# ML estimates

With ML-r2SCAN, we obtain for Au in Al at 400 K a Gibbs free energy of grain boundary segregation of -0.47 eV.
With ML-r2SCAN+rVV10, we obtain for Na3Nd2Rh3O9(1 0 0) (No. 14) (remark: 4f levels left out) an IP of 2.33 eV.
Calculations on Al2AgKSe4 (No. 63) with ML-HSE06 yield a predicted VBM–CBM gap of 2.42 eV.
Calculations on Ti4VP5 (P63/mmc) with ML-r2SCAN yield a shear modulus G of 99 GPa.
Calculations on a tetragonal MnAl(201) contact to trigonal CaI2(0001) with ML-r2SCAN+rVV10 with HSE06 band edges (remark: this method failed a lab check) yield a Φ_Bn of 0.97 eV.
Calculations on Sc4Tm2C9N18 (No. 6) with ML-r2SCAN+rVV10 yield a shear modulus G of 32.9 GPa.
Calculations on the junction between β-AlGaO3 and β-Ga1.25Al0.75O3, pseudomorphic on β-In0.25Ga1.75O3(010) with an ML model of a dielectric-dependent hybrid+SOC (remark: this method failed a lab check) yield a valence band lineup (β-AlGaO3 measured from β-Al0.75Ga1.25O3) of -0.03 eV.
Calculations on CoCaAs2 (No. 62) with ML-r2SCAN yield a bulk elastic modulus of 77 GPa.
With ML-r2SCAN+rVV10, we obtain for germanium(II) bromide (No. 74) a predicted VBM–CBM gap of 2.07 eV.
With ML-r2SCAN, we obtain for Ta5B3 (No. 167) (remark: without LO-TO splitting) a highest Γ-point phonon frequency of 650 1/cm.
Calculations on 1L α-In2Se3 (tetrahedral In down) on a Ti3C2Cl2 electrode with ML-r2SCAN+rVV10 yield a work per unit area to rigidly separate the interface of 0.22 J m⁻².
Calculations on a S-on-Sn antisite defect (S_Sn) in Hg2SnMg2GeSe4S4 (No. 11) (in the growth that favours it most) with ML-r2SCAN+rVV10 with HSE06 band edges (remark: further charges may be stable) yield an energy of defect formation with the Fermi level at the gap centre of 1.92 eV.
With ML-r2SCAN, we obtain for Be16Ge15CAs32(1 0 0) (No. 81) an IP of 5.08 eV.
With ML-r2SCAN with HSE06 band edges, we obtain for Rh vacancy in Sr6YRh(ScO3)6 (R-3) (in the growth that favours it most) (remark: further charges may be stable) an energy of defect formation with the Fermi level at the gap centre of 0.47 eV.
Calculations on a neutral vacant Ca site (Va_Ca) in AgCa (No. 63) (Ca-rich) with ML-r2SCAN yield a formation energy E_f of 1.88 eV.
With ML-r2SCAN with HSE06's shift, we obtain for non-crystalline aluminum sodium titanium oxide (Al0.65Na0.25Ti0.1O1.3) (remark: a learned potential made the glass; this method failed a lab check) a predicted Tauc optical gap of 4.68 eV.
Calculations on the (10-12) surface of Zr5Si3Te (P63/mcm) with ML-r2SCAN yield an E_vac − E_F of 3.57 eV.
Calculations on a bilayer of SrBi2O4 with ML-r2SCAN+rVV10 (remark: this method failed a lab check) yield an interfacial work of separation of 0.353 J m⁻².
Calculations on Ru5Si3(10-12) (No. 193) with ML-r2SCAN yield an E_vac − E_F of 4.81 eV.
Calculations on Rh9Pd16Ni5Nb2Mn2 (No. 215) with ML-r2SCAN yield an intraband plasma frequency of 3.50 eV.
Calculations on Au2La5(1 0 2) (No. 15) with ML-r2SCAN yield a surface energy per unit area of 0.86 J m⁻².
Calculations on AlGaN2(10-10) contacted by MgPd with ML-r2SCAN with HSE06 band edges (remark: this method failed a lab check) yield a Φ_Bn of 2.10 eV.
With ML-r2SCAN+rVV10, we obtain for non-crystalline indium tin germanium oxide (In0.64Sn0.21Ge0.15O1.68) (remark: a learned potential made the glass) a Young's modulus E of 107 GPa.
Calculations on the orthorhombic BaSiO3(001)/perovskite CaSnO3(010) heterojunction with ML-r2SCAN+rVV10 with HSE06 band edges yield a valence band lineup (BaSiO3 measured from CaSnO3) of -0.46 eV.